ML-r²SCAN+rVV10 gives the (100) surface plane of lanthanum(III) selenide (Pnma) an IP of 5.87 eV.